Estimated by a model fitted to DFT

Cmcm NbB(010) on R-3 BaSnF6(11-20) by ML-r²SCAN+rVV10 (remark: this method failed a lab check: work of separation) -> separation work 2.7 J/m^2
Pm-3m Cu3Au(100) on Im-3m Ir3Ge7(100) by ML-r²SCAN+rVV10 -> separation work 2.8 J/m^2
InBr(010) [Cmcm] with a ZnO(10$\bar{1}$0) [P6$_3$mc] overlayer by ML-r²SCAN+rVV10 -> separation work 0.7 J/m^2
Cu$_3$Au(111) bonded to WO$_2$(100) by ML-r²SCAN+rVV10 (remark: this method has passed no lab check, and failed one on pairs that react) -> ideal work of separation (W$_{sep}$) 1.5 J/m^2
Fm-3m Au(100) on Pnma TiB(001) by ML-r²SCAN+rVV10 -> separation work 3.5 J/m^2
Pb(001) bonded to CaTiO$_3$(001) by ML-r²SCAN+rVV10 (remark: this method failed a lab check: a work of adhesion's change between two substrates) -> ideal work of separation (W$_{sep}$) 0.4 J/m^2
Si(110) [Fd$\bar{3}$m] with a Sr$_2$TiO$_4$(001) [I4/mmm] overlayer by ML-r²SCAN+rVV10 -> separation work 1.3 J/m^2
ScRh$_3$(110) [Pm$\bar{3}$m] with a ScB$_2$(0001) [P6/mmm] overlayer by ML-r²SCAN+rVV10 -> separation work 5.3 J/m^2
Cd(0001) bonded to BeO(11$\bar{2}$0) by ML-r²SCAN+rVV10 (remark: this method failed a lab check: a work of adhesion's change between two substrates) -> ideal work of separation (W$_{sep}$) 0.4 J/m^2
P63/mmc Co(10-11) on R-3c AlF3(0001) by ML-r²SCAN+rVV10 (remark: this method failed a lab check: work of separation) -> separation work 0.5 J/m^2
Co(100) [Fm$\bar{3}$m] with a ThTe(110) [Pm$\bar{3}$m] overlayer by ML-r²SCAN+rVV10 -> separation work 3 J/m^2
LuPO$_4$(100) [I4$_1$/amd] with an In(101) [I4/mmm] overlayer by ML-r²SCAN+rVV10 (remark: this method failed a lab check: work of separation) -> separation work 0.5 J/m^2